Learned estimates of DFT results for materials that may not exist

ML-hybrid DFT (HSE06) run on PuPaAc2N6 (P21/c) finished: estimated bandgap = 1.88 eV